Machine-learning estimates, not calculations

According to ML-r²SCAN+rVV10, P63/m Nb3Se4(10-10) on Fd-3m C(110) (remark: this method failed a lab check: work of separation) has a work of separation of 2.12 J m⁻².

According to ML-r²SCAN+rVV10, C15 MgCu<sub>2</sub>(100) on top of orthorhombic ScAlN<sub>2</sub>(010) [wurtzite (10-10)] (remark: this method failed a lab check: work of separation) has a work of separation of 2.24 J m⁻².

At the ML-r²SCAN+rVV10 level, cubic TiNiSn(110) on top of TiO<sub>2</sub>(110) [P4<sub>2</sub>/mnm] shows a work of separation of 1.48 J m⁻².

At the ML-r²SCAN+rVV10 level, I4/mcm Nb5Si3(100) on Pnma TiSi(210) shows a work of separation of 3.57 J m⁻².